Estimated by a model fitted to DFT

fluorite CaF2, Si interstitial in charge state -2 by ML-predicted r2SCAN => diffusion barrier 1 eV
ZnS, mobile interstitial Hf [+2], zinc-blende by surrogate r2SCAN => migration barrier 1.2 eV
GaN in P63mc, Ta on Ga moving with a neighbouring V_Ga in charge state -1, wurtzite by ML-estimated r2SCAN => migration barrier 2.59 eV
4H-SiC, diffusing Sc interstitials in charge state +3 by ML-predicted HSE06 => migration barrier 2.32 eV
ZrN in Fm-3m, Na(Zr) diffusing via V(Zr), rock-salt by ML-predicted r2SCAN => migration barrier 3.5 eV
Sc2O3 in Ia-3, interstitial As atom with charge -1, bixbyite by ML-estimated r2SCAN => long-range migration barrier 1.27 eV
LaAlO3, interstitial W atoms [+3], rhombohedral by ML-predicted r2SCAN => migration enthalpy 2.27 eV
HfSiO4 in I41/amd, migration of interstitial Co, zircon-type, charge +2 by ML-r2SCAN => hopping barrier for long-range diffusion 0.54 eV
ZnSe in F-43m, interstitial titanium diffusion, zinc-blende, charge 0 by ML-predicted r2SCAN => migration barrier 1.15 eV
cubic BN, Re(i) carrying total charge +1 by surrogate HSE06 => diffusion barrier 2.42 eV
ZnTe in F-43m, migration of interstitial Hf, zinc-blende, charge +4 by surrogate r2SCAN => migration barrier 1.67 eV
TiO2 in I41/amd, As_int^+3, anatase by ML-estimated r2SCAN => kinetic barrier to long-range diffusion 1.4 eV
ZrO2, C_Zr + V_Zr complex [-4], monoclinic by ML-r2SCAN => hopping barrier for long-range diffusion 3.67 eV
SiGe, +2 state of interstitially diffusing Fe, ordered zinc-blende by estimated HSE06 => migration energy 0.74 eV
Si2N2O in Cmc21, Te migration by the vacancy mechanism, orthorhombic, on N's site, paired with a vacancy of N, charge +2 by ML-predicted r2SCAN => migration barrier 4.48 eV
diamond, interstitial Hf atom carrying total charge +4 by ML-predicted HSE06 => migration barrier 2.66 eV
garnet Y3Al5O12, +2 state of Pd(i) by surrogate r2SCAN => migration barrier 0.94 eV
zinc-blende BAs, interstitial Cr atom [+2] by ML-predicted r2SCAN => hopping barrier for long-range diffusion 2.15 eV
In0.5Ga0.5As, with In and Ga in alternate (001) planes (the real alloy is mostly random), Pt interstitial in the 0 charge state by ML-r2SCAN => hopping barrier for long-range diffusion 0.4 eV
NiSi2 in Fm-3m, W substituting Si and migrating via a Si vacancy, fluorite-type by ML-predicted r2SCAN => activation energy for migration 2.09 eV
Y2O3, +2 state of the Ge interstitial, bixbyite by ML-r2SCAN => long-range migration barrier 1.44 eV
GaP in F-43m, Li_Ga-V_Ga pair in charge state -5, zinc-blende by estimated r2SCAN => activation energy for migration 1.86 eV
hcp Ru, B_Ru with a neighbouring V_Ru by ML-estimated r2SCAN => migration barrier 1.69 eV
GeO2 in P3121, interstitial Mo atom [+2], α-quartz by ML-estimated r2SCAN => migration barrier 1.12 eV
SnO, Fe_i^+1, tetragonal by surrogate r2SCAN => diffusion barrier 0.44 eV
germanium, Sb in interstitial configuration [-1] by ML-estimated HSE06 => migration barrier 0.93 eV
zinc-blende AlAs, Ga interstitial carrying total charge -1 by surrogate r2SCAN => kinetic barrier to long-range diffusion 1.1 eV
rock-salt MgO, substitutional P on the Mg sublattice diffusing with a Mg vacancy [+1] by ML-estimated r2SCAN => migration barrier 3.26 eV
BeO, interstitial Pt atom [+2], wurtzite by ML-estimated HSE06 => migration barrier 1.71 eV
Al2O3, interstitial C atom carrying total charge 0, θ-phase by ML-estimated HSE06 => migration energy 1.34 eV
zinc-blende GaAs, Ni_Ga–V_Ga complex in the 0 charge state by ML-r2SCAN => migration barrier 2.36 eV
Ga2O3, He(i) with charge +2, β-phase by ML-r2SCAN => migration barrier 0.72 eV